Rough figures, taken from calculations and perturbed at random

Within approximate HSE06, Ga_Zn-V_O in ZnO is found to have a binding energy (Fermi energy at the valence band edge, energy cost of separating the pair) of -0.68 eV. Within approximate HSE06, Be_Al-V_N in AlN is found to have a binding energy (Be_Al^× + V_N^• -> (Be_Al-V_N)^•, energy cost of separating the pair) of 2.01 eV. Vacancy-mediated In diffusion on the Hf sublattice in polar orthorhombic HfO2 [Pca21, orthorhombic] (net charge -5) was studied in approximate HSE06 (remark: The guest and the vacancy have formal charges of one sign, so they may repel, and be kept together only by the definition; The r2SCAN search in 96 sites also met a path whose top is at only about 2.2 eV), where its migration energy barrier E_m parallel to the (0 1 0) plane equals 2.76 eV. Within approximate HSE06, Au_Si-Li_i in Si is found to have a (-/2-) defect level above the top of the valence band of 1.38 eV. Within approximate HSE06, O_P-P_In in InP is found to have a binding energy (Fermi energy at mid-gap, energy cost of separating the pair) of 1.22 eV. Within approximate r2SCAN, As interstitial migration in zinc-blende BN [F-43m, cubic] (net charge +5) (remark: In r2SCAN a form with the displaced host atom further from the guest, or the host further rearranged, lies up to 1.0 eV below the lowest compact form) is found to have an energy barrier for three-dimensional migration of 6.97 eV. Within approximate r2SCAN, vacancy-mediated Ga diffusion on the Al sublattice in corundum Al2O3 [R-3c, rhombohedral] (triply negative) is found to have an energy barrier for three-dimensional migration of 2.2 eV. O_N-H_i in Si2N2O [Cmc21, orthorhombic] was studied in approximate HSE06 (remark: the host may rearrange around O_N–H_i(-2); some electrons of O_N(-3) may be the host's own), where its binding energy (Fermi energy at the conduction band edge, energy cost of separating the pair) equals -0.4 eV.